A fitted model's guesses for known or invented materials (not simulated directly).

Within ML-DFT-r2SCAN, SrInIO$_{6}$ (P312) is found to have an in-plane (ab) electron effective mass of 0.47 mₑ.
HgIn$_{4}$As$_{4}$Se (R3m) was studied in ML-r²SCAN+rVV10, where its in-plane (ab) electron effective mass equals 0.036 mₑ.
CdIn$_{4}$As$_{4}$S (R3m) was studied in ML-DFT-r2SCAN, where its in-plane (ab) electron effective mass equals 0.037 mₑ.
Ga5AgTe7Mo3Se7 (P-42m) was studied in ML-DFT-r2SCAN, where its in-plane (ab) electron effective mass equals 1.15 mₑ.
Ba$_{3}$BeUS$_{6}$ (R-3c) was studied in ML-r²SCAN+rVV10, where its in-plane (ab) electron effective mass equals 15.6 mₑ.
Sn$_{11}$Ta$_{4}$O$_{21}$ (P-3c1) was studied in ML-r²SCAN+U, where its in-plane (ab) electron effective mass equals 1.11 mₑ.
Fe$_{2}$CoH$_{2}$O$_{3}$ (P-3m1) was studied in ML-r²SCAN+U+rVV10, where its in-plane (ab) electron effective mass equals 6.6 mₑ.
Within ML-DFT-r2SCAN, SrLi$_{2}$Se$_{2}$ (P-3m1) is found to have an in-plane (ab) electron effective mass of 0.46 mₑ.
Within ML-DFT-r2SCAN, SrCu$_{2}$S$_{2}$ (P-3m1) is found to have an in-plane (ab) electron effective mass of 0.228 mₑ.
Within ML-r²SCAN+rVV10, LiPbOI (P4/nmm) is found to have an in-plane (ab) electron effective mass of 0.33 mₑ.
K$_{6}$UO$_{6}$ (R-3) was studied in ML-r²SCAN+rVV10, where its in-plane (ab) electron effective mass equals 34 mₑ.
Within ML-DFT-r2SCAN, Cs$_{4}$SnO$_{5}$ (P-6m2) is found to have an in-plane (ab) electron effective mass of 1.08 mₑ.
Within ML-r²SCAN+U, RaCo$_{3}$V$_{2}$O$_{8}$(OH)$_{2}$ (R-3m) is found to have an in-plane (ab) electron effective mass of 7.7 mₑ.
Within ML-DFT-r2SCAN, LaRh$_{2}$F$_{11}$ (I4/mcm) is found to have an in-plane (ab) electron effective mass of 16.3 mₑ.
Within ML-r²SCAN+U+rVV10, TlMnSnBr6 (P312) is found to have an in-plane (ab) electron effective mass of 3.8 mₑ.
GdZr6TaO16 (I-4m2) was studied in ML-DFT-r2SCAN, where its in-plane (ab) electron effective mass equals 1.52 mₑ.
Within ML-r²SCAN+rVV10, SeBrO3F3 (R-3) is found to have an in-plane (ab) electron effective mass of 2.24 mₑ.
ZnSiAs$_{2}$ (I-42d) was studied in ML-DFT-r2SCAN, where its in-plane (ab) electron effective mass equals 0.31 mₑ.
Within ML-r²SCAN+U, BaBi3Fe3MnO12 (R3) is found to have an in-plane (ab) electron effective mass of 3.0 mₑ.
MgAl$_{4}$CrO$_{8}$ (R3m) was studied in ML-r²SCAN+U, where its in-plane (ab) electron effective mass equals 1.47 mₑ.
Within ML-r²SCAN+U, InAuF$_{6}$ (R-3) is found to have an in-plane (ab) electron effective mass of 8.8 mₑ.
Within ML-DFT-r2SCAN, Ca3MnWO6S3 (P63/m) is found to have an in-plane (ab) electron effective mass of 10.3 mₑ.
Within ML-DFT-r2SCAN, AgPCdSiSe$_{4}$ (I-4) is found to have an in-plane (ab) electron effective mass of 0.272 mₑ.
AgMg$_{2}$GaSe$_{4}$ (I-42m) was studied in ML-DFT-r2SCAN, where its in-plane (ab) electron effective mass equals 0.187 mₑ.